Estimated by a model fitted to DFT

{"compound": "P63/mmc Zr(10-10) on Cmmm Nb5B6(010)", "method": "ML-estimated r²SCAN+rVV10", "work of separation [J/m²]": 4.7}
{"compound": "Cmcm ZrSi2(001) on P31c Si3N4(10-10)", "method": "ML-estimated r²SCAN+rVV10", "remark": "this method failed a lab check: work of separation", "work of separation [J/m²]": 2.3}
{"compound": "hexagonal Ta2AlC (0001) on top of tetragonal CuGaS2 (101)", "method": "ML-estimated r²SCAN+rVV10", "remark": "this method failed a lab check: work of separation", "work of separation [J/m²]": 2.9}
{"compound": "cubic CoSi (110) on top of cubic GeTe (100)", "method": "ML-estimated r²SCAN+rVV10", "remark": "this method failed a lab check: work of separation", "work of separation [J/m²]": 1.1}
{"compound": "cubic CdO (100) on top of cubic Ca3BiN (100)", "method": "ML-estimated r²SCAN+rVV10", "work of separation [J/m²]": 1.4}
{"compound": "rhombohedral TeO3 (0001) on top of trigonal HfSe2 (0001)", "method": "ML-estimated r²SCAN+rVV10", "work of separation [J/m²]": 1.2}
{"compound": "tetragonal TiAlN2 (001) [rock salt (100)] on top of cubic Ni3Si (110)", "method": "ML-estimated r²SCAN+rVV10", "work of separation [J/m²]": 3.7}
{"compound": "hexagonal Pt2Ge (10-10) on top of tetragonal Ti2N (111)", "method": "ML-estimated r²SCAN+rVV10", "work of separation [J/m²]": 4.4}
{"compound": "tetragonal ZrSiS (001) on top of orthorhombic CaZrO3 (010)", "method": "ML-estimated r²SCAN+rVV10", "remark": "this method failed a lab check: work of separation", "work of separation [J/m²]": 0.6}
{"compound": "orthorhombic W2C (101) on top of cubic HfO2 (111)", "method": "ML-estimated r²SCAN+rVV10", "remark": "this method failed a lab check: work of separation", "work of separation [J/m²]": 1.9}
{"compound": "cubic BaS (100) on top of trigonal Te (10-10)", "method": "ML-estimated r²SCAN+rVV10", "work of separation [J/m²]": 0.4}
{"compound": "Fm-3m ScSe(100) on Pm-3m Sr3SnO(100)", "method": "ML-estimated r²SCAN+rVV10", "work of separation [J/m²]": 0.8}
{"compound": "Pm-3m RuAl(110) on Fd-3m MgSc2S4(110)", "method": "ML-estimated r²SCAN+rVV10", "remark": "this method failed a lab check: work of separation", "work of separation [J/m²]": 1.5}
{"compound": "cubic RhSi (110) on top of monoclinic ZrSe3 (001)", "method": "ML-estimated r²SCAN+rVV10", "remark": "this method failed a lab check: work of separation", "work of separation [J/m²]": 0.8}
{"compound": "cubic LaMg2 (111) on top of cubic V (110)", "method": "ML-estimated r²SCAN+rVV10", "work of separation [J/m²]": 2.7}
{"compound": "W (100) [Pm-3n] on top of orthorhombic Ir2Si (001)", "method": "ML-estimated r²SCAN+rVV10", "work of separation [J/m²]": 5.4}
{"compound": "orthorhombic PdGe (011) on top of rhombohedral Sb (0001)", "method": "ML-estimated r²SCAN+rVV10", "work of separation [J/m²]": 0.8}
{"compound": "tetragonal Mo5Ge3 (110) on top of cubic V3Sn (110)", "method": "ML-estimated r²SCAN+rVV10", "work of separation [J/m²]": 5.3}
{"compound": "hexagonal Co (0001) on top of orthorhombic CuSe2 (010)", "method": "ML-estimated r²SCAN+rVV10", "work of separation [J/m²]": 2.2}
{"compound": "monoclinic Nb2Se (100) on top of hexagonal Nb3S4 (10-10)", "method": "ML-estimated r²SCAN+rVV10", "work of separation [J/m²]": 2.2}
{"compound": "hexagonal TiSe (10-10) on top of tetragonal Tb2O2Te (102)", "method": "ML-estimated r²SCAN+rVV10", "remark": "this method failed a lab check: work of separation", "work of separation [J/m²]": 0.7}
{"compound": "hexagonal YGa2 (0001) on top of hexagonal ZnO (0001)A", "method": "ML-estimated r²SCAN+rVV10", "remark": "this method failed a lab check: work of separation", "work of separation [J/m²]": 4.4}
{"compound": "Ni (111) coating on PdSi (011)", "method": "ML-estimated r²SCAN+rVV10", "remark": "this method has passed no lab check, and failed one on pairs that react", "work of separation [J/m²]": 3.6}
{"compound": "orthorhombic CaSO4 (100) on top of cubic Mg2Ge (110)", "method": "ML-estimated r²SCAN+rVV10", "work of separation [J/m²]": 0.7}
{"compound": "hexagonal MgB2 (10-11) on top of cubic ZrN (100)", "method": "ML-estimated r²SCAN+rVV10", "work of separation [J/m²]": 1.7}
{"compound": "cubic TiRu (110) on top of tetragonal Ti3Ge (110)", "method": "ML-estimated r²SCAN+rVV10", "work of separation [J/m²]": 3.8}
{"compound": "cubic AcH2 (111) on top of orthorhombic MgB4 (100)", "method": "ML-estimated r²SCAN+rVV10", "remark": "this method failed a lab check: work of separation", "work of separation [J/m²]": 1.5}
{"compound": "cubic YPd3 (111) on top of trigonal GeO2 (10-10)", "method": "ML-estimated r²SCAN+rVV10", "remark": "this method failed a lab check: work of separation", "work of separation [J/m²]": 3.1}
{"compound": "cubic Nb (111) on top of orthorhombic ZrGeTe4 (010)", "method": "ML-estimated r²SCAN+rVV10", "remark": "this method failed a lab check: work of separation", "work of separation [J/m²]": 2.5}
{"compound": "tetragonal ThSiO4 (100) on top of cubic PbF2 (111)", "method": "ML-estimated r²SCAN+rVV10", "work of separation [J/m²]": 1.1}
{"compound": "rhombohedral Bi3Se4 (0001) on top of cubic YbHg (111)", "method": "ML-estimated r²SCAN+rVV10", "work of separation [J/m²]": 2.4}
{"compound": "tetragonal V3B2 (100) on top of cubic AlAs (110)", "method": "ML-estimated r²SCAN+rVV10", "remark": "this method failed a lab check: work of separation", "work of separation [J/m²]": 3.3}